## TiTe2 contact to 1L TiS3
ML-r2SCAN+rVV10 with HSE06 band edges results
remark: this method failed a lab check
electron barrier: 0.41 eV

## monolayer BiOCl on Ta(111)
ML-r2SCAN+rVV10 with HSE06 band edges results
remark: this method failed a lab check
electron barrier: -0.59 eV

## monolayer WSe2 on TaSe2
ML-r2SCAN+rVV10 with HSE06 band edges results
remark: this method failed a lab check
electron barrier: 1.82 eV

## Nb2CS2 contact to 1L WS2
ML-r2SCAN+rVV10 with HSE06 band edges results
remark: this method failed a lab check
electron barrier: 1.76 eV

## Au(111) contact to 1L HfS2
ML-r2SCAN+rVV10 with HSE06 band edges results
remark: this method failed a lab check
electron barrier: 0.31 eV

## Pb(100) contact to 1L Bi2Te3
ML-r2SCAN+rVV10 with HSE06 band edges results
remark: this method failed a lab check
electron barrier: -0.73 eV

## TiS2 contact to 1L GeSe
ML-r2SCAN+rVV10 with HSE06 band edges results
remark: this method failed a lab check
electron barrier: 1.83 eV

## AuAl2(111) contact to 1L MoTe2
ML-r2SCAN+rVV10 with HSE06 band edges results
remark: this method failed a lab check
electron barrier: 0.54 eV

## W(110) contact to 1L antimonene
ML-r2SCAN+rVV10 with HSE06 band edges results
remark: this method failed a lab check
electron barrier: 0.88 eV

## monolayer GaSe on NbSe2
ML-r2SCAN+rVV10 with HSE06 band edges results
remark: this method failed a lab check
electron barrier: 2.16 eV

## monolayer ZrSe2 on Os(0001)
ML-r2SCAN+rVV10 with HSE06 band edges results
remark: this method failed a lab check
electron barrier: 0.39 eV

## Ir(110) contact to 1L ZrNCl
ML-r2SCAN+rVV10 with HSE06 band edges results
remark: this method failed a lab check
electron barrier: 0.12 eV

## As(01-12) contact to 1L SnSe
ML-r2SCAN+rVV10 with HSE06 band edges results
remark: this method failed a lab check
electron barrier: 1.02 eV

## monolayer PdS2 on AuAl2(111)
ML-r2SCAN+rVV10 with HSE06 band edges results
remark: this method failed a lab check
electron barrier: 0.65 eV

## PdTe2 contact to 1L MoSi2N4
ML-r2SCAN+rVV10 with HSE06 band edges results
remark: this method failed a lab check
electron barrier: 1.09 eV

## monolayer MoSi2N4 on As(01-12)
ML-r2SCAN+rVV10 with HSE06 band edges results
remark: this method failed a lab check
electron barrier: 0.78 eV

## Pt3Sn(111) contact to 1L phosphorene
ML-r2SCAN+rVV10 with HSE06 band edges results
remark: this method failed a lab check
electron barrier: 0.44 eV

## CoSi2(111) contact to 1L GaTe
ML-r2SCAN+rVV10 with HSE06 band edges results
remark: this method failed a lab check
electron barrier: 1.27 eV

## monolayer WSi2N4 on Td-WTe2
ML-r2SCAN+rVV10 with HSE06 band edges results
remark: this method failed a lab check
electron barrier: 1.58 eV

## ZrTe2 contact to 1L PtS2
ML-r2SCAN+rVV10 with HSE06 band edges results
remark: this method failed a lab check
electron barrier: 0.79 eV

## CuZn(110) contact to 1L BiOBr
ML-r2SCAN+rVV10 with HSE06 band edges results
remark: this method failed a lab check
electron barrier: -0.25 eV

## Ta2Se contact to 1L ZrS2
ML-r2SCAN+rVV10 with HSE06 band edges results
remark: this method failed a lab check
electron barrier: 0.26 eV

## graphite contact to 1L ZrNCl
ML-r2SCAN+rVV10 with HSE06 band edges results
remark: this method failed a lab check
electron barrier: 0.24 eV

## NiAl(110) contact to 1L Bi2Se3
ML-r2SCAN+rVV10 with HSE06 band edges results
remark: this method failed a lab check
electron barrier: -0.71 eV

## TiN(100) contact to 1L h-BN
ML-r2SCAN+rVV10 with HSE06 band edges results
remark: this method failed a lab check
electron barrier: 1.30 eV

## Tl(10-10) contact to 1L GaS
ML-r2SCAN+rVV10 with HSE06 band edges results
remark: this method failed a lab check
electron barrier: 0.36 eV

## monolayer BiOI on In(101)
ML-r2SCAN+rVV10 with HSE06 band edges results
remark: this method failed a lab check
electron barrier: -0.44 eV

## monolayer MoSSe (Se side down) on MoSi2(110)
ML-r2SCAN+rVV10 with HSE06 band edges results
remark: this method failed a lab check
electron barrier: 0.65 eV

## In(100) contact to 1L Bi2Te3
ML-r2SCAN+rVV10 with HSE06 band edges results
remark: this method failed a lab check
electron barrier: -0.73 eV

## monolayer TiS3 on Al(110)
ML-r2SCAN+rVV10 with HSE06 band edges results
remark: this method failed a lab check
electron barrier: 0.12 eV

## TaSe2 contact to 1L HfSe2
ML-r2SCAN+rVV10 with HSE06 band edges results
remark: this method failed a lab check
electron barrier: 0.77 eV

## VN(100) contact to 1L TiS3
ML-r2SCAN+rVV10 with HSE06 band edges results
remark: this method failed a lab check
electron barrier: 0.11 eV